Learned estimates of DFT results for possibly hypothetical materials:

ZnSrCaAs2 in Cmc2_1
functional: ML-hybrid DFT (HSE06)
high-frequency dielectric constant: 9

NaCrS2 in R-3m
functional: ML-DFT (r2SCAN)
high-frequency dielectric constant ε∞ (r2SCAN): 6.6

MnK2AsPSe6 in P2_1/c
functional: ML-r²SCAN+rVV10 and PBEsol+U
high-frequency dielectric constant: 6.2

ZrCu2BaS4 in I222
functional: ML-DFT (r2SCAN)
high-frequency dielectric constant ε∞ (r2SCAN): 6.2

Bi2(SeO4)3 in R-3m
functional: ML-DFT (r2SCAN)
high-frequency dielectric constant: 3.4

RhCuGeS4 in Imma
functional: ML-hybrid DFT (HSE06)
high-frequency dielectric constant: 10

AlIn2Ag3O6 in C2/m
functional: ML-DFT (r2SCAN)
high-frequency dielectric constant: 5.2

Bi2ZnO4 in P4_2/mbc
functional: ML-DFT (r2SCAN)
high-frequency dielectric constant ε∞ (r2SCAN): 4.8